Estimated by a model fitted to DFT

Formula & Functional & Remark & W$_{sep}$ [J/m^2] \\
\hline
Li(110)/Ta-terminated tungsten carbide-structured TaN(0001) interface & ML-predicted r2SCAN+rVV10 & this method has passed no lab check, and failed one on pairs that react & 2.66 \\
tetragonal LuVO$_{4}$(100) deposited on tetragonal BaTiO$_{3}$(100) & ML-predicted r2SCAN+rVV10 & - & 0.93 \\
orthorhombic AlInN$_{2}$(010) [wurtzite (10-10)] deposited on trigonal ZrS$_{2}$(0001) & ML-predicted r2SCAN+rVV10 & - & 0.58 \\
orthorhombic Ni$_{2}$Ge(100) deposited on orthorhombic HfSi(001) & ML-predicted r2SCAN+rVV10 & - & 3.58 \\
fluorite-type NiSi$_{2}$(110) deposited on monoclinic YNbO$_{4}$(010) & ML-predicted r2SCAN+rVV10 & this method failed a lab check: work of separation & 0.39 \\
L10 MnPt(110) deposited on rhombohedral RbTmO$_{2}$(10$\bar{1}$1) & ML-predicted r2SCAN+rVV10 & this method failed a lab check: work of separation & 0.59 \\
Fe(110) on ZnF2(100) (rutile structure) & ML-predicted r2SCAN+rVV10 & this method has passed no lab check, and failed one on pairs that react & 1.31 \\
Pnnm RuSb2(110) on R-3m RbTbSe2(10-14) & ML-predicted r2SCAN+rVV10 & - & 0.43 \\
cubic Sc$_{3}$InN(100) deposited on hcp Lu(10$\bar{1}$0) & ML-predicted r2SCAN+rVV10 & - & 2.35 \\
orthorhombic AuSn$_{4}$(001) deposited on hexagonal NiSb(0001) & ML-predicted r2SCAN+rVV10 & - & 2.78 \\
Pt(001)/KBr(001) interface & ML-predicted r2SCAN+rVV10 & this method failed a lab check: a work of adhesion's change between two substrates & 0.67 \\
fcc Al(110) deposited on anti-ThCr2Si2-type La$_{2}$BiO$_{2}$(101) & ML-predicted r2SCAN+rVV10 & - & 1.25 \\
tetragonal Zr$_{3}$GeO$_{8}$(001) deposited on antifluorite K$_{2}$S(110) & ML-predicted r2SCAN+rVV10 & - & 0.74 \\
R-3m RbNdSe2(10-11) on Fm-3m LiF(100) & ML-predicted r2SCAN+rVV10 & - & 0.18 \\
MAX-phase Ti$_{2}$AlN(10$\bar{1}$0) deposited on tetragonal Ba$_{2}$ZrO$_{4}$(110) & ML-predicted r2SCAN+rVV10 & this method failed a lab check: work of separation & 0.98 \\
tetragonal Hf$_{2}$Ge(211) deposited on orthorhombic CoGe$_{2}$(201) & ML-predicted r2SCAN+rVV10 & - & 3.02 \\
Sn(100)/MoC(10$\bar{1}$1) interface & ML-predicted r2SCAN+rVV10 & this method has passed no lab check, and failed one on pairs that react & 2.47 \\
P-6m2 WN(10-12) on Fm-3m Ca(111) & ML-predicted r2SCAN+rVV10 & - & 2.53 \\
bcc Na(110) deposited on 1T-PdTe$_{2}$(0001) & ML-predicted r2SCAN+rVV10 & - & 1.22 \\
Im-3m Ta(110) on Pmn21 Cu2HgSiSe4(110) & ML-predicted r2SCAN+rVV10 & this method failed a lab check: work of separation & 2.55 \\
tetragonal Zr$_{2}$Si(211) deposited on trigonal Ag$_{2}$F(10$\bar{1}$0) & ML-predicted r2SCAN+rVV10 & - & 3.21 \\
orthorhombic Co$_{2}$Si(001) deposited on hexagonal La$_{10}$Si$_{8}$O$_{3}$(10$\bar{1}$0) & ML-predicted r2SCAN+rVV10 & - & 2.89 \\
Pmn21 WTe2(001) on I41/amd TbAsO4(100) & ML-predicted r2SCAN+rVV10 & this method failed a lab check: work of separation & 0.31 \\
I222 Ag2BaSnS4(010) on R-3m MgAl2Se4(0001) & ML-predicted r2SCAN+rVV10 & - & 0.23 \\